None of the values below was calculated or measured; each is a machine-learned estimate of what the named method would yield. Some random noise has been added.

The entry for substitutional Mg on the Si site where Ti meets Si(001) (remark: an idealized interface) records the estimated r2SCAN segregation energy (minimum dopant energy over interface sites minus its energy within the semiconductor) as -2.7 eV.
Going by estimated r2SCAN, the dopant segregation energy (best interface site relative to the semiconductor interior, negative if the interface is preferred) for Al on SiGe(110) with the S_i defect at the interface (remark: an idealized interface) should be -1.94 eV.
The estimated r2SCAN value of the relaxed separation work (lower of the values for leaving the impurity on the film or on the substrate) for a layer of Be(0001) on a substrate of rhombohedral MoB2-type MoB2(10-14) with Mn at 10.0 atoms per nm² sandwiched between them (remark: not checked against measurements) is 4.4 J/m².
If estimated HSE06 is used for a complex of a single F atom replacing S and Au on the W sublattice at nearest-neighbour separation in bulk 2H-WS2 (remark: all defects neutral), the resulting defect-defect binding energy is about 2.3 eV.
If you need the pairing energy (isolated neutral defects minus neutral pair, positive if bound) for SiGe with the Sc-on-Ge substitution sitting right next to Be on the Ge sublattice, estimated HSE06 gives 0.7 eV.
Within the estimated HSE06 approximation, the stepwise interstitial binding energy for the B_i defect attached to the Si3V cluster in germanium (remark: all defects neutral) takes the value 6.43 eV.
The defect binding energy (pair and separate parts all uncharged, positive means bound) obtained with estimated HSE06 for one Na atom in place of a host Sn atom adjacent to one Sc atom in an interstitial position in rutile SnO2 is 7.6 eV.
Within estimated r2SCAN+rVV10, the relaxed work of separation (impurity left on the energetically preferred surface) for Mo(110) in contact with CrB-type NbB(010) across an interface containing 9.6 atoms/nm² of F (remark: this method has passed no lab check, and failed one on pairs that react) comes to 1.41 J/m².
The predicted relaxed work of separation for a film of In(101) on RuB2(210) (ruthenium diboride structure) with H impurities at 2.6e14 cm⁻² at the interface (remark: not checked against measurements), using estimated r2SCAN, is 1.4 J/m².
The estimated r2SCAN value of the dopant segregation energy (best interface site relative to the semiconductor interior, negative if the interface is preferred) for interstitial Fe at the Ge(001) face beneath a layer of PdCu (remark: an idealized interface) is about -2.89 eV.
